Estimated by a model fitted to DFT

crystal & functional & remark & work of separation [J/m2] \\
\hline
cubic KCl (100) with a cubic LaSb (100) overlayer & estimated r2SCAN+rVV10 & this method failed a lab check: work of separation & 0.56 \\
cubic BaNbO3 (111) with a D0a Cu3Al (100) overlayer & estimated r2SCAN+rVV10 & - & 2.57 \\
P63mc MoN(10-11) on Fm-3m Au(100) & estimated r2SCAN+rVV10 & - & 2.47 \\
Fm-3m Pb(111) on Cmcm Fe3Al2Si4(001) & estimated r2SCAN+rVV10 & - & 2.1 \\
Nb (110)/rock salt-structured SrO (110) stack & estimated r2SCAN+rVV10 & this method failed a lab check: a work of adhesion's change between two substrates & 2.03 \\
hexagonal YCu5 (10-10) with a hcp Er (0001) overlayer & estimated r2SCAN+rVV10 & - & 3.03 \\
Aea2 Si2CN4(100) on I41/amd LuPO4(100) & estimated r2SCAN+rVV10 & - & 0.74 \\
hexagonal MoTe2 (0001) with a FeSi-type PdGa (111) overlayer & estimated r2SCAN+rVV10 & this method failed a lab check: work of separation & 1.09 \\